Surrogate-model predictions for real and hypothetical materials

Compound, Symmetry, Functional, Widest phonon gap [cm-1]
NiYSi3, #65, ML-r²SCAN, 27
CrTl3Se4, #217, ML-r2SCAN+rVV10, 172
ZrZnSe3, #164, ML-r²SCAN, 0
ZnCaMgSb2, #15, ML-r2SCAN+rVV10, 8